Estimated by a model fitted to DFT

Calculations on As on N's site next to interstitial Cr in wurtzite GaN (space group P63mc) with estimated HSE06 yield a neutral binding energy of 0.4 eV. With estimated HSE06, we obtain for the N-on-O substitution immediately neighbouring a single Be atom replacing Hf in monoclinic HfO2 an association energy for Be_Hf(+1) + N_O(+4) → Be_Hf–N_O(+5) of 3.62 eV.